# Output of a DFT surrogate for materials that may not exist (not calculations)

amorphous magnesium germanium oxynitride (Ge/(Mg+Ge) = 0.47, N/(N+O) = 0.26) was studied in ML-HSE06 hybrid DFT (remark: a learned potential made the glass), where its estimated gap with tail states equals 3.65 eV.
Within ML-r2SCAN meta-GGA, MgFe3Li12 (P4/mmm) is found to have an estimated band gap of 0.00 eV.
Within ML-r2SCAN+rVV10 with HSE06 band edges, interstitial copper in CsOH·3H2O (P21/c) (in the growth regime where the defect forms most readily) (remark: further charges may be stable) is found to have a formation energy with Fermi level in mid gap of 1.44 eV.
The (100) surface of Mg6SnO8 (Fm-3m) (from the bulk band edges) was studied in ML-r2SCAN meta-GGA, where its ionization energy equals 5.81 eV.
Within ML-r2SCAN+rVV10, Li4NdI6Br (P-1) (300 K) is found to have an isotopically pure lattice thermal conductivity of 0.47 W/(m K).
Within ML-HSE06 hybrid DFT, palladium at the magnesium position in magnesia (MgO) (P63mc) (remark: further charges may be stable) is found to have a transition level above valence band (+1/0) of 1.73 eV.
Within ML-r2SCAN with HSE06 band edges, NbRh3 on top of AlSb (001) (remark: this method failed a lab check) is found to have an electron barrier of 1.09 eV.
P43212 ZnP2(001) on Fm-3m GeTe(100) was studied in ML-r2SCAN+rVV10 with HSE06 band edges, where its valence offset (film less substrate) equals -1.05 eV.